ML estimates for materials that may not exist:

Formula; Space group; System; Theory; Remark; Result
amorphous silicon zirconium oxynitride (Si0.86Zr0.14O0.528N0.981); -; -; ML-r2SCAN with HSE06's shift; "a learned potential made the glass; this method failed a lab check"; estimated optical band gap (Tauc) 3.7 eV
Th4Os; R-3m; (0001) surface; ML-DFT (r2SCAN); -; work function φ 3.3 eV
InAsP (62.5% P)/AlAs interface, (001) orientation, at the in-plane lattice constant of AlAs0.4375P0.5625; -; -; ML-HSE06 with spin–orbit coupling; this method failed a lab check; band offset CBM(second layer) − CBM(first layer) 0.3 eV
Ca7MgMo8O32; I-4; Va_O defect; ML-hybrid DFT (HSE06); further charges may be stable; (0/+) defect level above the top of the valence band 3.9 eV
a-Ga0.83In0.08Zn0.07Sn0.02O1.475; -; -; ML-r2SCAN+rVV10; a learned potential made the glass; mass density 5.5 g/cm3
BiGaN2; Pmm2; -; ML-DFT (r2SCAN); -; formation enthalpy 0.1 eV per atom
cuprite Cu2O (111)/cubic CaO (100) interface; -; -; ML-r2SCAN+rVV10 with HSE06 band edges; -; band offset VBM(film) − VBM(substrate) 1.6 eV
Sr8InAl2; Immm; -; ML-hybrid DFT (HSE06); -; estimated VBM–CBM gap 0.0 eV
CdS0.125Te0.875/Cd0.75Mg0.25Te on CdTe(001); -; -; ML-HSE06 with spin–orbit coupling; this method failed a lab check; band offset VBM(first layer) − VBM(second layer) 0.1 eV
single-layer Bi2Se3/WSi2 (110) interface; -; -; ML-r2SCAN+rVV10 with HSE06 band edges; this method failed a lab check; electron Schottky barrier -0.7 eV
amorphous Sb0.51Te0.37Si0.12; -; -; ML-r2SCAN+rVV10; a learned potential made the glass; mass density 5.6 g/cm3
CsAc3Tl2Se6; P-1; -; ML-DFT (r2SCAN); -; estimated VBM–CBM gap 2.4 eV